Learned estimates of DFT results for possibly hypothetical materials

| crystal | symmetry | case | functional | remark | result |
|---|---|---|---|---|---|
| crystalline Ba3HfC4/ZrO2 stack | - | - | ML-r2SCAN | a learned potential made the glass; this method failed a lab check | gate electrode EWF 3.54 eV |
| Pm-3m RuAl(100) on Cmcm YBO3(100) | - | - | ML-r2SCAN+rVV10 with HSE06 band edges | this method failed a lab check | electron injection barrier 3.13 eV |
| KGa7As4Pd6Pt12 | P-6m2 | - | ML-r2SCAN | - | enthalpy of formation -0.54 eV atom⁻¹ |
| Y5Ni2Te2 | Cmcm | - | ML-r2SCAN+rVV10 | - | enthalpy of formation -0.88 eV atom⁻¹ |
| CoNi7Si8(010) | P-1 | - | ML-r2SCAN | - | work function 4.71 eV |
| LaCaP2 | P-62m | (10-10) surface | ML-r2SCAN+rVV10 | - | γ_surf 1.09 J m⁻² |
| GeSi7C8(11-20) | P6_3mc | - | ML-r2SCAN | - | VBM depth below vacuum 5.58 eV |
| Hf2In2Cu2SnS7 | P21/c | - | ML-r2SCAN | - | average linear thermal expansion coefficient at room temperature 16.5 ×10⁻⁶ K⁻¹ |